Surrogate-model predictions

[ML-estimated HSE06] bixbyite In2O3, first-neighbour pair formed by an extra Be atom between lattice sites and F at an interstitial site (remark: shallow levels aren't counted): ε(+2/+1) − E_V = 0.1 eV
[ML-HSE06] zinc-blende GaP [F-43m], substitutional Sr on the Ga site and one Se atom in place of a host P atom side by side: reaction energy gain for Se_P(+1) + Sr_Ga(-1) → Se_P–Sr_Ga(0) = 0.63 eV
[ML-predicted HSE06] rhombohedral LaAlO3, Ag on Al's site next to interstitial H: pair binding energy at total charge 0 = 0.71 eV
[ML-predicted HSE06] Hf0.5Zr0.5O2 in hafnia's polar orthorhombic form, with Hf and Zr in alternate (001) planes, one F atom in an interstitial position adjacent to the Fe_Hf substitutional defect: binding energy (positive if they attract) (between neutral defects) = 0.47 eV
[ML-predicted HSE06] alpha-quartz SiO2 [P3221], Te_O-H_i complex: fixed-charge binding energy for Te_O(0) + H_i(-1) → Te_O–H_i(-1) = 0.87 eV
[surrogate HSE06] hexagonal GaN, Na substituting for Ga paired with P on the N site (remark: shallow levels aren't counted): +5/+4 thermodynamic level (from VBM) = 0.17 eV
[surrogate HSE06] polar orthorhombic HfO2, complex of an extra, interstitial Co atom and an extra, interstitial H atom: binding energy (positive if they attract) (Co_i(+3) + H_i(+1) → Co_i–H_i(+4)) = -0.36 eV
[ML-predicted HSE06] hafnon, HfSiO4, complex of Be at a site normally held by Hf and Te on the O sublattice at nearest-neighbour separation: complex binding energy, Be_Hf(0) + Te_O(+2) → Be_Hf–Te_O(+2) = 5.16 eV
[ML-HSE06] 4H-SiC [P63mc], extra, interstitial F atom beside a vacant C site (remark: shallow levels aren't counted): depth of the +3/+2 level below the CBM = 2.71 eV
[surrogate HSE06] θ-Al2O3, K_Al-Si_Al pair (remark: shallow levels aren't counted): +2/+1 charge-state transition energy above the VBM = 0.27 eV
[ML-r2SCAN meta-GGA] ZnTe [F-43m], vanadium migration by the interstitial mechanism, zinc-blende, charge +1: migration barrier = 0.84 eV
[ML-predicted HSE06] monoclinic ZrO2 [P21/c], Be_Zr-Sc_Zr complex: neutral binding energy = 1.08 eV